Machine-learning estimates, not calculations

crystal, functional, remark, result
C15 HfMo2 (110) on cubic Ir (100), surrogate r2SCAN+rVV10, -, work of separation per unit area 6.08 J/m2
Re (0001)/fluorite-type NiSi2 (110), surrogate r2SCAN+rVV10, "this method has passed no lab check, and failed one on pairs that react", interface separation energy 4.15 J/m2
cubic LaP (100) on cubic BaZrO3 (110), surrogate r2SCAN+rVV10, -, work of separation per unit area 1.25 J/m2
hexagonal ZnS (10-10) on tetragonal Dy2O2Te (101), surrogate r2SCAN+rVV10, -, work of separation per unit area 0.92 J/m2
P-4m2 HgCdTe2(100) [zincblende (110)] on P63/mmc BN(0001), surrogate r2SCAN+rVV10, -, work of separation per unit area 0.24 J/m2
Pm-3m VTc(100) on I41/amd Sn(100), surrogate r2SCAN+rVV10, -, work of separation per unit area 3.84 J/m2
Ca(111) on TaN(10−11) (ε-TaN structure), surrogate r2SCAN+rVV10, "this method has passed no lab check, and failed one on pairs that react", interface separation energy 2.28 J/m2
hexagonal Nb4AlC3 (0001) on tetragonal AgGaSe2 (101), surrogate r2SCAN+rVV10, this method failed a lab check: work of separation, work of separation per unit area 2.51 J/m2